Approximate values: calculated results with some random noise added.

This section concerns the oxygen–oxygen complex (O(i)–O(i)) in hexagonal lanthanum(III) oxide (No. 164), whose binding energy (positive if they attract) (between neutral defects) in approximate HSE06 is about -0.49 eV.
Next is the arsenic–oxygen complex (AsC–OC) in C (carbon) (No. 227) (remark: As_C–O_C(0) has rearranged away from the named sites), where approximate r²SCAN puts the binding energy (positive if they attract) (As_C(+1) + O_C(-1) → As_C–O_C(0)) at about 3.7 eV.
Turning to the nitrogen–silicon complex (NO–SiHf) in zircon-type hafnium orthosilicate, the approximate r²SCAN transition level above valence band (+1/0) amounts to about 1.36 eV.
The conduction offset (film less substrate) obtained with approximate r²SCAN+rVV10 with HSE06 band edges for Amm2 BaTiO3(100) on F-43m GaSb(100) is -0.8 eV.
Estimated transition level above valence band (-2/-3) for the magnesium–vacancy complex (MgZn–VIn) in InGaZnO4 (IGZO) (No. 10, chemically ordered alloy) (remark: Mg_Zn–v_In(-2) can rearrange into a lower defect; Mg_Zn–v_In(-3) can rearrange into a lower defect; Mg_Zn–v_In can rearrange into a lower defect) (approximate PBE0): about 1.90 eV.
With approximate r²SCAN, the migration barrier (in all three dimensions) for lanthanum interstitial migration in BN (boron nitride) (No. 216, zinc-blende, q=+3) (remark: In r2SCAN a form with the displaced host atom further from the guest, or the host further rearranged, lies up to 1.0 eV below the lowest compact form) is 4.3 eV.
Question: For substitutional Al on Ge or Si sites at the Si0.5Ge0.5/Ge(001) interface (1.55·10¹⁴ at./cm²) (remark: the alloy is an ordered stand-in), what is the partition energy (inside Si0.5Ge0.5 less inside Ge) in approximate HSE06? Answer: about 0.27 eV.
Approximate HSE06 metastable transition level below conduction band (+4/+3) for the carbon–niobium complex (CO–NbZr) in monoclinic zirconium oxide (No. 14): 3.08 eV.
Entry for Be vacancy in wurtzite BeO (P63mc): approximate HSE06 transition level below conduction band (-1/-2) = about 6.91 eV.
The entry for the crystalline TaAlN2/amorphous ZrO2 interface, with 4.5 O/nm² at the interface (remark: a learned potential made the glass) records the approximate r²SCAN unrelaxed work of separation as about 5.1 J/m².
If approximate r²SCAN (Ansatz, on a learned potential's structure, mesh ang: 32, spin orbit: True) is used for a Σ5(210) grain boundary in Ir with S in hole 1, the resulting segregation energy per defect is about -1.55 eV.
For the transition level above valence band (+1/-1) of Sr on Hf's site next to Ta on Hf's site in HfO2 (Pca21) (remark: the host may rearrange around Sr_Hf–Ta_Hf(+1)), approximate r²SCAN yields 1.00 eV.
Density functional theory with approximate r²SCAN puts the lowest energy found relative to the nearest pair (charge 0, 4.59 Å apart) for the hafnium–nitrogen complex (HfLa–NO) in hexagonal lanthanum(III) oxide at 0.23 eV.
